Surrogate-model predictions for real and hypothetical materials (not simulated directly):

Task: estimate the ML-r2SCAN+rVV10 result for Ru4Se3SO20 [P4mm].
Answer: min(E_non-FM) − EFM -72 meV per magnetic atom

Task: estimate the ML-r²SCAN result for Co2ZrSc [P4/mmm].
Answer: visible light transmission (VLT) through a 10 nm film 23.5 %

Task: estimate the ML-r²SCAN result for RhBaSb [I4_1md].
Answer: vibrational Helmholtz free energy at 50 K 18.3 meV per atom

Q: What does ML-r²SCAN give for ZnLi2SiSe2S2 [C2]?
A: The speed of longitudinal sound waves is 4.64 km s⁻¹.

Q: What does ML-r²SCAN give for Co3Fe3Tl2Mn6Sc2 [P1]?
A: The imaginary dielectric function ε2(633 nm) is 21.7.

Task: estimate the ML-r²SCAN result for Cs2As2OF10 [P2_1/m].
Answer: valence-band density-of-states effective mass 23.9 m_e

Q: What does ML-r2SCAN+U give for RbNiF3 (rubidium nickel fluoride) [P6_3/mmc]?
A: The predicted minimum direct band gap is 5.11 eV.

Task: estimate the ML-r²SCAN result for K2BaMgP2O8 [P-3].
Answer: effective LO phonon energy ħω_LO 49.4 meV